B2SO6 (I-42m), (101) face
functional: ML-r2SCAN+rVV10
valence band maximum below the vacuum level: 8.81 eV